{"compound": "InSi₃N₅", "space_group": "P2₁", "method": "ML-DFT-r2SCAN", "ε_s": 10.0}
{"compound": "BaTi(BO₃)₂", "space_group": "R3̄", "method": "ML-DFT-r2SCAN", "ε_s": 18.0}
{"compound": "YGa14Hg14SbSe31S7", "space_group": "P-3m1", "method": "ML-r2SCAN and r2SCAN+rVV10", "ε_s": 13.9}
{"compound": "CuC₂N₈·H₂O", "space_group": "C2/c", "method": "ML-r2SCAN and HSE06", "ε_s": 5.24}
{"compound": "Rb₃SeS₂", "space_group": "R3̄", "method": "ML-DFT-r2SCAN", "ε_s": 5.54}
{"compound": "Ra₂CuWO₆", "space_group": "I4/mmm", "method": "ML-r2SCAN and HSE06", "ε_s": 23.1}
{"compound": "CaMg₅N₄", "space_group": "P1", "method": "ML-DFT-r2SCAN", "ε_s": 14.2}
{"compound": "La2O2Se", "space_group": "P-3m1", "method": "ML-DFT-HSE06", "ε_s": 15.7}
{"compound": "SrCd₂As₂", "space_group": "P3̄m1", "method": "ML-DFT-r2SCAN", "ε_s": 19.7}
{"compound": "Ca₂Hf₃O₈", "space_group": "C2/m", "method": "ML-PBE0", "ε_s": 14.6}
{"compound": "K₃NiSbO", "space_group": "C2/m", "method": "ML-DFT-r2SCAN", "ε_s": 9.6}
{"compound": "SrLaAgSeS₂", "space_group": "Cmcm", "method": "ML-r2SCAN and r2SCAN+rVV10", "ε_s": 14.6}
{"compound": "Mn₃Si₂GeSb₃O₁₂", "space_group": "P1", "method": "ML-r2SCAN+U, with HSE06's ε∞", "ε_s": 11.3}
{"compound": "LaAgSe2", "space_group": "P212121", "method": "ML-DFT-r2SCAN", "ε_s": 18.1}
{"compound": "AgCu2MgO2(SeO4)2", "space_group": "P-4", "method": "ML-DFT-r2SCAN", "ε_s": 8.9}
{"compound": "Ni5Mo4Re2O24", "space_group": "P-1", "method": "ML-DFT-r2SCAN", "ε_s": 6.7}
{"compound": "Cs2BPbCl9", "space_group": "P-1", "method": "ML-r2SCAN and r2SCAN+rVV10", "ε_s": 6.15}
{"compound": "Be₂GeSiN₄", "space_group": "Pmn2₁", "method": "ML-DFT-r2SCAN", "ε_s": 8.7}
{"compound": "In₃SbS₄", "space_group": "P2₁/m", "method": "ML-r2SCAN and HSE06", "ε_s": 21.7}
{"compound": "Co(N2H5)2(SO4)2", "space_group": "P-1", "method": "ML-r2SCAN+U+rVV10 and HSE06", "ε_s": 5.58}
{"compound": "Ag₂W₃O₁₀", "space_group": "P2₁2₁2₁", "method": "ML-DFT-HSE06", "ε_s": 26.1}
{"compound": "La₉In₅S₂₁", "space_group": "R3", "method": "ML-DFT-HSE06", "ε_s": 19.8}
{"compound": "MgIn₂GeO₆", "space_group": "P1̄", "method": "ML-r2SCAN+U, with HSE06's ε∞", "ε_s": 10.1}
{"compound": "BaY₂CdAg₂O₆", "space_group": "P2₁/m", "method": "ML-DFT-r2SCAN", "ε_s": 13.4}